Hf2TiPt9 (No. 166); ML-DFT (r2SCAN); compression modulus 248 GPa
C11H16Cl2I2OErS (P-1); ML-r2SCAN+rVV10; effective mass (holes) 6.3 m_e
MgMnAgSbP2 (No. 87); ML-DFT (r2SCAN) (remark: without LO-TO splitting); highest-frequency Γ mode without LO–TO splitting 386 cm^-1
Ge3Ir2Se3 (No. 148), V_Ir, in the growth that favours it most; ML-r2SCAN with HSE06 band edges (remark: further charges may be stable); defect formation energy at mid-gap 1.94 eV
cubic CaTe(100)/hexagonal AlN(11-20); ML-r2SCAN+rVV10 with HSE06 band edges; VBM of the film relative to the substrate 2.07 eV
Y6FeSiCS14 (I-4); ML-DFT (r2SCAN); effective mass (holes) 10.4 m_e
NaLi4GeBSe2O12 (P21/c), interstitial Se, in the growth that favours it most; ML-r2SCAN with HSE06 band edges (remark: further charges may be stable); defect formation energy at mid-gap 3.95 eV
P63/mmc Pt2B(10-10) on P4/mmm TiAl(110); ML-r2SCAN+rVV10 (remark: this method failed a lab check); interface separation energy 4.04 J m-2
Co(0001)/NiGe(011); ML-r2SCAN+rVV10 (remark: this method failed a lab check); work of interfacial separation per unit area 2.88 J m-2
RbCaI3 (Pnma); ML-r2SCAN+rVV10 (remark: without LO-TO splitting); highest-frequency Γ mode without LO–TO splitting 192 cm^-1
LaB6–CdS(10-10) interface; ML-DFT (r2SCAN); interfacial energy σ 0.37 J m-2
amorphous Al38Mg35Ta16As11 oxide; ML-DFT (r2SCAN) (remark: a learned potential made the glass); predicted E_gap (incl. tail states) 3.90 eV
1L ZrS2 supported on In(101); ML-r2SCAN+rVV10 with HSE06 band edges (remark: this method failed a lab check); electron Schottky barrier 0.28 eV
Ni5Ga6O14 (No. 65); ML-hybrid DFT (HSE06); predicted bandgap 3.46 eV
Ir (No. 225), isolated Sb solute atom; ML-DFT (r2SCAN); ΔH_sol (elemental solute reference) 1.31 eV
VMnGaC (P-3m1), (01-12) surface; ML-DFT (r2SCAN); ΔE_O* (r2SCAN) -1.04 eV
CaSb2O6 (No. 162), Ir_i; an ML model of the study of a defect (r2SCAN, against HSE06's band edges, with one trapped carrier's self-interaction removed) (remark: further charges may be stable); defect formation enthalpy at mid-gap E_F under the growth conditions most favourable to the defect 2.87 eV
La21CuRh7O8 (No. 12); ML-DFT (r2SCAN); G 24.2 GPa
MgCuAl2S4 (I-42m), (102) surface, from the bulk band edges; ML-DFT (r2SCAN); IP 4.92 eV
Ga14Te86 glass; ML-r2SCAN+D3 (remark: a learned potential made the glass); ΔE_f -0.01 eV/atom
Cu3AgTe3Mo6Se4S4 (No. 8); an ML model of an optimally tuned hybrid with spin-orbit coupling; predicted bandgap 0.97 eV
Pb7ZnZr8O24 (No. 1), (-111) face; ML-r2SCAN+rVV10; surface formation energy 1.22 J m-2
1L WSSe (S side down) supported on NiAl(110); ML-r2SCAN+rVV10; W_ad (unrelaxed) 0.65 J m-2
ZnSiO3 (No. 63), V_O, in the growth that favours it most; ML-r2SCAN with HSE06 band edges (remark: further charges may be stable); defect formation energy at mid-gap 1.25 eV
ZnAg2GeTe4 (No. 23); ML-r2SCAN+rVV10; predicted bandgap 0.00 eV
amorphous Si49Ta38Sc13 oxide; an ML model of a learned potential; mass density (ρ) 4.29 g/cm3
NaAc(SO4)2 (P-1); ML-hybrid DFT (HSE06); high-frequency dielectric constant 2.60
BaPd2Sn (No. 225); ML-DFT (r2SCAN); ρ(300 K) 49 μΩ·cm
Fr2Pt3Te4 (No. 69); ML-r2SCAN+rVV10; G 9.4 GPa
CuNiP4O12 (No. 1); ML-r2SCAN+U; G 39.9 GPa
Si2AlAs (No. 122), As–Si antisite pair, charge: 0; ML-DFT (r2SCAN); defect formation energy E_form of a closely spaced antisite pair 0.70 eV
LiCrGeO4 (No. 91), Cr_O, in the growth that favours it most; ML-r2SCAN with HSE06 band edges (remark: further charges may be stable); defect formation energy at mid-gap 5.20 eV